Task: estimate the ML model of the study of adsorption in HSE06 (starting from r2SCAN+rVV10's structures) result for the (0 1 2) facet of ordered NiGe0.75Si0.25 [P21/m, No. 11].
Answer: adsorption energy E_ads of O at the HSE06 level -0.03 eV

Task: estimate the ML-r2SCAN meta-GGA result for BaIn2Te4 [Cccm].
Answer: electronic contribution to the dielectric constant from r2SCAN 7.30